These calculated values have been blurred a little, so none is exact.

The approximate r2SCAN+rVV10 with HSE06 band edges number for the electron barrier from the lower sheet into the upper of the 2D heterostructure indium oxybromide/In2Se3-tet is -0.26 eV.
Question: For tetragonal Ga2AsP(100) [zincblende (110)] with an orthorhombic strontium hafnate (001) overlayer, what is the valence offset (film less substrate) in approximate r2SCAN+rVV10 with HSE06 band edges? Answer: -3.5 eV.
The hole barrier from the lower sheet into the upper that approximate r2SCAN+rVV10 with HSE06 band edges assigns to the 2D heterostructure BiITe/ZrSSe (remark: this method failed a lab check: barrier for holes) is -0.7 eV.
The approximate HSE06 result for the binding energy (positive if they attract) (Fermi level at mid-gap) of S on N's site next to Si on B's site in BN (F-43m) is -2.52 eV.
In the approximate LDA (Quantum ESPRESSO, on a learned potential's structure, mesh ang: 32) description of the Mo Σ3(111) GB with interstitial S at site 1, the segregation energy per defect is -2.03 eV.
For B migration by the interstitial mechanism in La2O3 (P-3m1, hexagonal, charge -1, unpaired electrons: 2) (remark: If the spin changes on the way, to 0 unpaired electrons, the barrier in r2SCAN could be as low as 1.32 eV; If the spin changes on the way, to 0 unpaired electrons, the barrier in HSE06 could be as low as 1.39 eV), approximate r²SCAN gives the migration barrier (within the (0 0 1) plane) as 1.73 eV.
Question: For R-3c Al2O3(0001) on P63/mmc MoTe2(0001), what is the valence offset (film less substrate) in approximate r2SCAN+rVV10 with HSE06 band edges? Answer: -2.31 eV.
With exchange and correlation described by approximate HSE06 + SOC, the hole barrier from the first layer into the second for the germanium/SiGe (Ge fraction 0.6875) interface, (110) orientation, at the in-plane lattice constant of Si0.5Ge0.5 is 0.4 eV.
For the shift of the band offsets (GaP less Si) for GaP on Si(001) with Sn incorporated on Si sites at the interface (1.69×10¹⁴/cm²), the approximate r²SCAN value is 0.03 eV.
Evaluating the binding energy (positive if they attract) (between neutral defects) for the aluminum-hydrogen pair (Al_Ge–H_i) in argutite (germania) with approximate HSE06 gives 3.72 eV.
Going by approximate r2SCAN+rVV10, the unrelaxed work of separation for ML WSSe (S side down) supported on arsenic(01-12) should be 0.60 J/m².
Entry for Sn migration by the vacancy mechanism in SiC (P63mc, 4H, on Si's site, paired with a vacancy of Si, charge -2, unpaired electrons: 2): approximate HSE06 top of the highest hop in which the guest moves = about 1.8 eV.
Result for a film of lanthanum monosilicide on Ga2AsP(001) (remark: this method failed a lab check: a barrier's change between two contacts on one III–V crystal; this method failed a lab check: a barrier's change between two nitrides or other such compounds on Si or Ge), approximate r2SCAN with HSE06 band edges level, hole barrier: 0.89 eV.
We report the approximate r2SCAN+rVV10 with HSE06 band edges valence offset (film less substrate) for rhombohedral LaCuO2(01-12) with a cubic ruthenium diselenide (100) overlayer as 0.63 eV.
Going by approximate r²SCAN, the metastable transition level above valence band (-3/-4) for the silicon-vacancy pair (Si_Zr–Va_Zr) in monoclinic zirconium dioxide (P21/c) (remark: Si_Zr–v_Zr(-4) may not be converged) should be about 0.86 eV.
